Hg0.1875Cd0.8125Se/ZnSe on GaAs(001) by ML-HSE06 with spin–orbit coupling (remark: this method failed a lab check) => conduction-band offset (second layer minus the first layer) 1.11 eV
Ca(111) on top of Mo-terminated MoC(0001) by ML-r2SCAN+rVV10 (remark: this method failed a lab check) => interfacial cleavage energy 2.13 J/m2
AlYSiNbO$_x$ glass (Al:Y:Si:Nb = 44:32:17:7) by ML-r2SCAN (remark: a learned potential made the glass) => estimated gap with tail states 3.77 eV
trigonal Sc$_4$Rb$_2$O$_7$ (space group P$\bar{3}$1m, No. 162) by ML-r2SCAN => electron effective mass 1.35 m_0
monoclinic VCrF$_4$ (space group C2/m, No. 12) by ML-r2SCAN+U => m$_h$* 9.9 m_0
Cd(0001)–single-layer GeS interface by ML-r2SCAN+rVV10 with HSE06 band edges (remark: this method failed a lab check) => φ$_{Bn}$ 0.75 eV
triclinic IrNi$_2$Ga$_6$CrCa (space group P1, No. 1) by ML-r2SCAN => free-carrier plasma frequency 2.80 eV
amorphous Zr38Ga23Ti20Si19 oxide by ML-r2SCAN+rVV10 (remark: a learned potential made the glass) => density 4.42 g/cc
amorphous Ge$_{0.3}$Si$_{0.7}$O$_2$/single-layer MoS$_2$ interface by ML-r2SCAN with hybrid band edges (remark: a learned potential made the glass; this method failed a lab check) => conduction-band offset (insulator minus the semiconductor) 2.32 eV
crystalline VWN2 on amorphous Al2O3 by ML-r2SCAN (remark: a learned potential made the glass) => work per unit area to separate the interface without relaxation 1.59 J/m2
orthorhombic K$_2$SiIrS$_6$ (space group Pnma, No. 62) by ML-r2SCAN => high-frequency dielectric constant ε$_∞$ (r2SCAN) 5.74
amorphous Ta$_{0.7}$Zr$_{0.3}$O$_{2.35}$/GaN interface by ML-r2SCAN with hybrid band edges (remark: a learned potential made the glass; this method failed a lab check) => conduction-band offset (insulator minus the semiconductor) 1.31 eV
CaMg2N2 (space group P-3m1), Co on Mg's site, in the growth that favours it most by ML-r2SCAN with HSE06 band edges (remark: further charges may be stable) => E$_{form}$ (E$_F$ at midgap) 1.02 eV
Sm2Fe2B2PdN (space group P4mm) by ML-r2SCAN => room-temperature resistivity 54 μΩ cm
Ca11Pt4In9 (space group Cmmm) by ML-r2SCAN => free-carrier plasma frequency 3.65 eV
K–As–Te–Se glass (15 at.% K, 7 at.% As, 19 at.% Te and 59 at.% Se) by ML-r2SCAN+rVV10 (remark: a learned potential made the glass) => density 4.60 g/cc
hexagonal Pt$_3$Mg$_2$Ba (space group P6/mmm, No. 191) by ML-r2SCAN => E$_{form}$ -0.84 eV atom⁻¹
La4Fe4W3CN4 (space group Imma) by ML-r2SCAN => free-carrier plasma frequency 1.90 eV
rhombohedral CuSr$_2$AsTe (space group R$\bar{3}$m, No. 166), Cu vacancy (V$_\text{Cu}$) diffusion, ion charge: 2, path: the easiest by ML-r2SCAN on a learned potential's paths => migration barrier 1.12 eV
orthorhombic In$_4$RhYb (space group Pmma, No. 51) by ML-r2SCAN => modulus of rigidity 37.8 GPa
SiSrLaO$_x$ glass (Si:Sr:La = 55:28:17) by ML-HSE06 (remark: a learned potential made the glass) => estimated gap with tail states 5.58 eV
(103)-oriented tetragonal Ru$_3$Ta$_4$ surface (space group I4/mmm, No. 139) by ML-r2SCAN => workfunction 4.14 eV
(11$\bar{2}$0)-oriented rhombohedral ZnCdTeSe surface (space group R3m, No. 160) by ML-r2SCAN => ionization potential (IP) 5.61 eV
LiCd2InTe4 (space group Cm), (011) surface, from the bulk band edges by ML-HSE06 => ionization potential (IP) 5.66 eV
O impurity in Cu at T = 750 K by ML-r2SCAN => grain-boundary segregation free energy ΔG$_{seg}$ -0.81 eV
Zn-Sn-In-O glass (cation ratio Zn:Sn:In = 41:36:23) by ML-r2SCAN (remark: a learned potential made the glass) => zero-frequency dielectric constant 15.1
amorphous Co68Si32 oxide by ML-r2SCAN (remark: a learned potential made the glass) => zero-frequency dielectric constant 9.1
(010)-oriented orthorhombic ScCsO$_4$ surface (space group Cmmm, No. 65) by ML-r2SCAN => ionization potential (IP) 2.94 eV
trigonal Rb$_3$H$_2$I (space group P$\bar{3}$m1, No. 164) by ML-HSE06 => estimated electronic band gap 4.07 eV
LiWO3 (space group Pn-3), neutral O vacancy, O-rich by ML-r2SCAN => energy of formation 5.61 eV
orthorhombic Mo$_2$SmTlO$_8$ (space group Pbcn, No. 60) by ML-r2SCAN+D4 => E$_{form}$ -2.45 eV atom⁻¹
tetragonal PdNi$_4$Sc$_5$ (space group P4/mmm, No. 123) by ML-r2SCAN => modulus of rigidity 46.0 GPa